Rough figures, taken from calculations and perturbed at random.

With approximate r2SCAN+rVV10 with HSE06 band edges, the conduction band offset (CaO relative to La2O3) for CaO(100)/trigonal La2O3(0001) is 0.78 eV.
The approximate r2SCAN+rVV10 with HSE06 band edges result for the conduction band offset (GeAsSe relative to Si2N2O) of GeAsSe(001)/Si2N2O(110) is about -4.05 eV.
Applied to PtS(101)/CaF2(111), approximate r2SCAN+rVV10 with HSE06 band edges gives the conduction band offset (PtS relative to CaF2) as -3.52 eV.
For reference, the approximate r2SCAN+rVV10 with HSE06 band edges conduction band offset (Ga2AsP relative to AgAuF4) for Ga2AsP(100) [zincblende (110)]/AgAuF4(110) is 1.31 eV.
For the conduction band offset (TiO2 relative to YBO3) of TiO2(110) [P42/mnm]/YBO3(100), approximate r2SCAN+rVV10 with HSE06 band edges yields about -3.61 eV.
Next is Cs2SnCl6(111)/InSe(0001) [P63/mmc], where approximate r2SCAN+rVV10 with HSE06 band edges puts the conduction band offset (Cs2SnCl6 relative to InSe) at 0.63 eV.
Within the approximate r2SCAN+rVV10 with HSE06 band edges approximation, the conduction band offset (AlGaAs2 relative to HfO2) for AlGaAs2(001) [zincblende (100)]/tetragonal HfO2(001) takes the value 0.27 eV.
